ML estimates (not first-principles results).

Calculations on tetragonal HfPd2Ag3 (P4/mmm) with ML-r2SCAN yield a phonon-limited resistivity at 300 K of 14.7 μΩ cm. With ML-PBEsol, we obtain for rhombohedral Ba3YAl8 (R3m) a bulk modulus of 53 GPa. With ML-HSE06, we obtain for monoclinic RbSbS2 (C2/c) an electronic permittivity of 4.76. Calculations on orthorhombic Au3Sb (Pmmn) with ML-r2SCAN, quasi-harmonic to first order yield a mean linear thermal expansion at 300 K by r2SCAN of 22.5 10⁻⁶/K.